Output of a DFT surrogate for possibly hypothetical materials.

compound	space group	functional	result
NiP₄O₁₁	P2₁/c	ML-r2SCAN+U and HSE06	clamped-ion dielectric permittivity ε(∞) 2.46
Sr2CaMoO6	P21/c	ML-HSE	clamped-ion dielectric permittivity ε(∞) 4.06
CaMn₂O₄	P2₁/c	ML-r2SCAN+U and HSE06	clamped-ion dielectric permittivity ε(∞) 4.68
PbReO3F3	R3	ML-r²SCAN	r2SCAN high-frequency relative permittivity 3.30
ScGa2AgC2S9	P-31c	ML-HSE	clamped-ion dielectric permittivity ε(∞) 5.06
MgHfSb₂O₈	Immm	ML-HSE	clamped-ion dielectric permittivity ε(∞) 3.74
NaInSe₂	I4̄2d	ML-r²SCAN	r2SCAN high-frequency relative permittivity 4.85
Rb₄Li₂Ta₃Re₆Se₁₈	C2/c	ML-r²SCAN	r2SCAN high-frequency relative permittivity 7.71
P₂H₃₈C₂₇S₂O₁₀	C2	ML-HSE	clamped-ion dielectric permittivity ε(∞) 2.53
La₃Sb₅Te₁₂	R3m	ML-r²SCAN	r2SCAN high-frequency relative permittivity 19.3
MgIn₂Se₄	R3̄m	ML-r2SCAN and r2SCAN+rVV10	clamped-ion dielectric permittivity ε(∞) 6.41
Mg5O4S	P3m1	ML-r2SCAN and r2SCAN+rVV10	clamped-ion dielectric permittivity ε(∞) 3.19
Ca₂LaRuO₆	Ima2	ML-HSE	clamped-ion dielectric permittivity ε(∞) 4.75
Ca₂CdO₃	Cc	ML-r²SCAN	clamped-ion dielectric permittivity ε(∞) 3.56
BiMoO₄F	P2₁/c	ML-r2SCAN and HSE06	clamped-ion dielectric permittivity ε(∞) 4.23
VSi₄P₅	P1	ML-r²SCAN	clamped-ion dielectric permittivity ε(∞) 16.9
Li5Mn3Ni2P5O20	R-3	ML-r2SCAN+U and HSE06	clamped-ion dielectric permittivity ε(∞) 2.91
Na₂Mn₂Se₃	C2/c	ML-r2SCAN and HSE06	clamped-ion dielectric permittivity ε(∞) 4.73
BaZn2PbS4	Cmmm	ML-r2SCAN and r2SCAN+rVV10	clamped-ion dielectric permittivity ε(∞) 6.77
K₂TbLuCl₈	C2/c	ML-r²SCAN	clamped-ion dielectric permittivity ε(∞) 2.71
Zn₅CdTe₄Se₂	P3₂21	ML-r2SCAN and r2SCAN+rVV10	clamped-ion dielectric permittivity ε(∞) 7.65
Zn₂Al₂S₅	C2	ML-r²SCAN	r2SCAN high-frequency relative permittivity 4.84
Ag₂CdGeSe₄	I4̄	ML-r²SCAN	clamped-ion dielectric permittivity ε(∞) 8.6
SrCaAl₄SbHO₁₁	P1̄	ML-r2SCANh	clamped-ion dielectric permittivity ε(∞) 2.88